- HfNi₂Sn₃ (space group No. 139): ML-PBEsol predicted band gap 0.00 eV
- BaRhAgP (space group P4/nmm): ML-r2SCAN predicted band gap 0.00 eV
- Rb₃InAs₂ (space group No. 14): ML-r2SCAN+rVV10 predicted band gap 0.73 eV
- CsScHgClF₄ (space group No. 65): ML-r2SCAN+rVV10 predicted band gap 1.71 eV